ML-r²SCAN+rVV10 with HSE06 band edges gives Pm-3m LaCd(110) on Pa-3 FeS2(100) (remark: this method failed a lab check) an electron injection barrier of 0.41 eV.
ML-r²SCAN+rVV10 with HSE06 band edges gives Fm-3m Cu (111) on a P42/mnm TiO2 (101) substrate (remark: this method failed a lab check) an electron injection barrier of 0.49 eV.
ML-r²SCAN+rVV10 with HSE06 band edges gives R-3m Bi (01-12) on a Fm-3m GeTe (110) substrate (remark: this method failed a lab check) an electron injection barrier of 0.23 eV.
ML-r²SCAN+rVV10 with HSE06 band edges gives P63/mmc Ti (10-10) on a Pnma MgB4 (100) substrate (remark: this method failed a lab check) an electron injection barrier of 0.85 eV.
ML-r²SCAN+rVV10 with HSE06 band edges gives P63/mmc Mg (0001) on an Amm2 BaTiO3 (010) substrate (remark: this method failed a lab check) an electron injection barrier of 0.15 eV.
ML-r²SCAN+rVV10 with HSE06 band edges predicts that I4/mcm W5Si3(110) on Pnnm RuP2(001) (remark: this method failed a lab check) has an electron injection barrier of 0.47 eV.
ML-r²SCAN+rVV10 with HSE06 band edges predicts that Fm-3m Ir (110) on a Fdd2 Au2O3 (010) substrate (remark: this method failed a lab check) has an electron injection barrier of 1.29 eV.
ML-r²SCAN+rVV10 with HSE06 band edges predicts that Pnma PtSi (011) on a R3m InGaZnO4 (11-20) substrate (remark: this method failed a lab check) has an electron injection barrier of -0.04 eV.
ML-r²SCAN+rVV10 with HSE06 band edges gives I4/mmm Y2BiO2 (001) on a P-4m2 InGaSb2 (001) [zincblende (100)] substrate (remark: this method failed a lab check) an electron injection barrier of 0.03 eV.
ML-r²SCAN+rVV10 with HSE06 band edges predicts that Im-3m Fe (110) on a Pm-3m Ca3BiN (110) substrate (remark: this method failed a lab check) has an electron injection barrier of 0.81 eV.
ML-r²SCAN+rVV10 with HSE06 band edges predicts that Fm-3m TiN (100) on a Fm-3m BaSe (100) substrate (remark: this method failed a lab check) has an electron injection barrier of 0.38 eV.
ML-r²SCAN+rVV10 with HSE06 band edges gives P6/mmm LaZn5(0001) on P63mc AlN(11-20) (remark: this method failed a lab check) an electron injection barrier of 2.75 eV.